Estimates, from a fitted model

# ML-estimated volume modulus [GPa]; ML-estimated Young's modulus [gigapascals]
CaCd2Ge3O9 is 115, 113
Os0.75Ru0.25 is 383, 631
tin chromium oxide (SnCrO₄) is 207, 246
praseodymium platinum selenide (Pr₃Pt₄Se₄) is 107, 96
strontium cadmium fluoride (Sr₀.₄Cd₀.₆F₂) is 76, 75
BiC₀.₁₄₂₅N₀.₀₀₇₅ is 33.2, 32.7
SiGe₄N₄ is 113, 182
Ga-In compound Ga₀.₁In₀.₉ (I4/mmm) is 43.6, 20.6
CoH3 is 97, 172
vanadium nitride (V₄N) is 216, 236
NbSi₁.₉Ga₀.₁ is 182, 335
Mn₂.₂₅Al₀.₇₅InIr₂O₉ is 175, 161
Ca2CrTeO6 is 163, 217
K3HO (Pm-3m) is 20.0, 28.9
Sc₃TeP is 83, 121
H₇Hf₃Mo₆NO₃₀ is 44.3, 57
BaMnSi₂O₆ is 77, 102
lanthanum manganese arsenide (LaMnAs₃) is 71, 102
Ta3Bi2Te6 is 54, 60
ErCrAs₄O₁₃ is 62, 91
Zn₀.₈Co₅.₅₂Si₀.₈W₀.₈₈ is 219, 254
Pr-Fe-Ga compound Pr₃Fe₃Ga₇ is 88, 104
Ba₀.₉₂Ni₄Ge₁₁.₃₄Sn₀.₆₆ is 97, 115
platinum tin sulfide (PtSnS₃) is 42.3, 59
Ta-Nb-Hf compound Ta₂Nb₂.₉₂Hf₀.₀₈ is 178, 121
Hf₅BSn₃ is 131, 195
NaTbSiO₄ is 100, 122
Zr(ZnO2)2 is 160, 168
Os-Fe compound Os₀.₂₅Fe₀.₇₅ is 222, 318
zinc nitride (Zn₂N) is 115, 124
scandium iridium selenide (Sc₆IrSe₂) is 86, 101
Zr₆Zn₂Ga₂Mo₂C₃ is 148, 222